{"formula": "melt-quenched amorphous Ga₀.₅₉La₀.₂₁B₀.₁₂Zr₀.₀₈O₁.₂N₀.₂₃", "xc": "ML-r2SCAN+rVV10", "remark": "a learned potential made the glass", "mass per unit volume [g/cm³]": 5.25}
{"formula": "Sb₂S₃", "sg": "P2₁/c", "case": "(101̄) surface, from the bulk band edges", "xc": "ML-r2SCAN+rVV10", "ionization potential (IP) [eV]": 5.75}
{"formula": "Bi", "sg": "R3̄m", "case": "dilute Ca impurity", "xc": "ML-r2SCAN+rVV10", "impurity solution energy relative to its pure element [eV]": -0.98}
{"formula": "NbLi₃S₄", "sg": "P4̄3m", "xc": "ML-HSE06", "ε_inf": 3.17}
{"formula": "FeNi5", "sg": "C2/m", "case": "(20-1) surface", "xc": "ML-r²SCAN", "r²SCAN ΔE_ads(O) [eV]": -0.24}
{"formula": "CuRb₃Te₂", "sg": "R3̄c", "case": "neutral Te vacancy, tellurium chemical potential at its upper limit", "xc": "ML-r2SCAN+rVV10", "formation enthalpy [eV]": 3.68}
{"formula": "melt-quenched amorphous Si₀.₈₃Y₀.₁₇O₀.₉₆N₀.₆₄", "xc": "an ML model of a learned potential", "density (d) [g/cm³]": 3.13}
{"formula": "NaTaO₃–LaScO₃ heterointerface (substrate: LaScO₃(001))", "xc": "an ML model of a dielectric-dependent hybrid with spin–orbit coupling", "remark": "this method failed a lab check", "CBO (LaScO₃ − NaTaO₃) [eV]": 2.20}
{"formula": "amorphous Sb57Ga16S27", "xc": "ML-r2SCAN+rVV10", "remark": "a learned potential made the glass", "mass per unit volume [g/cm³]": 5.20}
{"formula": "Nd₂Se₃", "sg": "Fddd", "xc": "ML-HSE06", "remark": "4f levels left out", "predicted band gap Eg [eV]": 2.04}
{"formula": "W₁₂ScY₇O₄₈", "sg": "R3", "xc": "ML-HSE06", "remark": "without LO-TO splitting", "highest-frequency Γ mode without LO–TO splitting [cm^-1]": 1047}
{"formula": "I41/amd YSi2(001) on C2/m Al2O3(100)", "xc": "ML-r2SCAN+rVV10 with HSE06 band edges", "remark": "this method failed a lab check", "n-type Schottky barrier height [eV]": 2.82}